Machine-learning estimates, not calculations

A nearest-neighbor Si(As)–Hf(Ga) pair in ZB GaAs was studied in ML-estimated HSE06, where its binding energy E_b (energy released on pairing) for Fermi level at the valence band maximum equals 0.41 eV. Within ML-predicted HSE06, Be on Al's site next to Sc on Al's site in alpha-Al2O3 (space group R-3c) is found to have a binding energy E_b (energy released on pairing) for neutral pair from neutral constituents of 0.32 eV. A nearest-neighbor Crᵢ–Sb(Si) pair in zinc-blende Si₀.₅Ge₀.₅ (space group F4̄3m, no. 216) (long-range-ordered alloy) was studied in ML-HSE06, where its binding energy E_b (energy released on pairing) for neutral pair from neutral constituents equals 0.22 eV. Within surrogate HSE06, a nearest-neighbor Feᵢ–Ga(Al) pair in 2H-AlN is found to have a binding energy E_b (energy released on pairing) for (Ga(Al)–Feᵢ)⁰ formed from Ga(Al)⁰ + Feᵢ⁰ of 0.11 eV. A nearest-neighbor Mnᵢ–Hᵢ pair in rutile SnO₂ (space group P4₂/mnm, no. 136) was studied in estimated HSE06, where its binding energy E_b (energy released on pairing) for neutral pair from neutral constituents equals 0.36 eV. Within ML-predicted HSE06, Al on Si's site next to Zn on Si's site in diamond cubic Si (space group Fd-3m) is found to have a binding energy E_b (energy released on pairing) for (Al(Si)–Zn(Si))¹⁻ formed from Al(Si)¹⁻ + Zn(Si)⁰ of 0.89 eV. Within ML-HSE06, C on O's site next to a vacancy of La in rhombohedral LaAlO3 (space group R-3c) is found to have a binding energy E_b (energy released on pairing) for (C(O)–V(La))¹⁺ formed from C(O)⁴⁺ + V(La)³⁻ of 3.69 eV. Within estimated HSE06, a nearest-neighbor Kᵢ–Hᵢ pair in orthorhombic HfO₂ (space group Pca2₁, no. 29) is found to have a binding energy E_b (energy released on pairing) for (Hᵢ–Kᵢ)²⁺ formed from Hᵢ¹⁺ + Kᵢ¹⁺ of -0.05 eV.